| Crystal | Method | Interface energy per unit area [J/m2] |
|---|---|---|
| PdSn3 on Ge(111) | ML-r2SCAN | 0.50 |
| TiP on InGaAs2(001) | ML-r2SCAN | 1.11 |
| Ni3Sb on GaN(0001) | ML-r2SCAN | 1.46 |
| CuS on AlGaN2(000-1) | ML-r2SCAN | 1.67 |
| IrO2 on AlGaAs2(001) | ML-r2SCAN | -4.16 |
| Hf on N-terminated diamond(110) | ML-r2SCAN | 3.12 |
| Er3Si5 on AlP(110) | ML-r2SCAN | 0.16 |
| Hf2Pd on GaAs(001) | ML-r2SCAN | 0.26 |
| ErSi on ZnO(0001) | ML-r2SCAN | -5.08 |
| Pd2Ge on AlGaSb2(001) | ML-r2SCAN | 0.35 |
| ScSi on AlGaAs2(110) | ML-r2SCAN | -0.05 |
| MgRh on ZnS(110) | ML-r2SCAN | 0.21 |
| LaPd3 on InGaAs2(001) | ML-r2SCAN | 0.02 |
| LaGe on β-Ga2O3(100) | ML-r2SCAN | -3.47 |
| Pt on H-terminated diamond(111) | ML-r2SCAN | 0.70 |
| LaGe on Ga2AsSb(001) | ML-r2SCAN | -0.48 |
| Lu on diamond(001) | ML-r2SCAN | 1.78 |
| Nb3Os on Si(001) | ML-r2SCAN | 0.39 |
| Nb3Ga on β-Ga2O3(100) | ML-r2SCAN | 0.40 |
| IrGa on Ge(111) | ML-r2SCAN | 0.51 |
| PdGe on InGaP2(110) | ML-r2SCAN | 0.74 |
| SnP3 on 3C-SiC(001) | ML-r2SCAN | 1.41 |
| PdBi2 on H-terminated diamond(110) | ML-r2SCAN | -0.33 |
| HfGe2 on AlGaN2(0001) | ML-r2SCAN | 0.76 |
| Ti2AlN on AlGaAs2(001) | ML-r2SCAN | -0.11 |
| MgB2 on diamond(001) | ML-r2SCAN | 3.68 |
| NbIr3 on BeTe(001) | ML-r2SCAN | 1.52 |
| Hf2Ni on GaAs(110) | ML-r2SCAN | 0.06 |
| Sm on 6H-SiC(0001) | ML-r2SCAN | 0.91 |
| NbIr on c-BN(110) | ML-r2SCAN | 3.76 |
| Ni3Sn4 on Si(001), with H segregation | ML-r2SCAN | 0.78 |
| Ag3Sb on Ga2AsSb(110) | ML-r2SCAN | 0.52 |